| Compound | Symmetry | Method | Remark | Estimated energy gap [eV] |
|---|---|---|---|---|
| Ba3SnP3 | No. 14 | ML-HSE06 | - | 1.35 |
| Ca2ZrO3 | No. 194 | ML-HSE06 | - | 1.11 |
| KBaPrTeS2 | Cmcm | ML-HSE06 | 4f levels left out | 2.02 |
| KMo3O9 | No. 12 | ML-HSE06 | - | 0.09 |
| Bi3O4Br | No. 15 | ML-HSE06 | - | 3.52 |
| Ca5Al28Sb7As29 | No. 1 | ML-DD-RSH-CAM with spin-orbit coupling | - | 1.20 |
| stannite-type Cu2ZnSnS4 | - | ML-HSE06 with spin-orbit coupling | - | 1.15 |
| UTa2OS6Cl6 | No. 2 | ML-HSE06 | - | 2.51 |
| RbNaTl3Ag3O4 | C2/m | ML-DD-r²SCANH with spin-orbit coupling | - | 2.00 |
| Ti3WN6 | R3 | ML-HSE06 | - | 1.87 |
| Ba3Sr3Li4C8N16 | P21/c | ML-HSE06 | - | 4.84 |
| KCuGaF6 | No. 5 | ML-HSE06 | - | 4.78 |
| RbCrF5 | No. 26 | ML-HSE06 | - | 3.31 |
| MgPt4Ge2 | No. 136 | ML-HSE06 | - | 0.00 |
| K2Ba2O3 | P21/c | ML-DD-RSH-CAM with spin-orbit coupling | - | 4.61 |
| PbSc2Te3Se | Pnma | ML-HSE06 | - | 1.38 |
| ScBi2O4Br | No. 2 | ML-GW (G₀W₀@HSE06) | - | 3.78 |
| CaMgZnP2 | P3m1 | ML-HSE06 with spin-orbit coupling | - | 1.65 |
| ordered InAs0.2P0.8 | No. 123 | ML-HSE06 | - | 0.00 |
| AgV3O6 | No. 14 | ML-HSE06 | - | 2.00 |
| LaSnSe3 | P21/c | ML-HSE06 | - | 1.63 |
| Y4Si12O5 | No. 164 | ML-HSE06 | - | 1.19 |
| Sr2ThGeO6 | No. 225 | ML-DD-r²SCANH with spin-orbit coupling | - | 6.84 |
| NaBi3Ge2As6O24 | No. 147 | ML-HSE06 | - | 4.33 |